# Properties predicted by machine learning for possibly hypothetical materials

Formula; Space group; Functional; Mean atomic volume [Å^3/atom]
ScSn3MoN8; P63/mmc; ML-DFT (r2SCAN); 12.4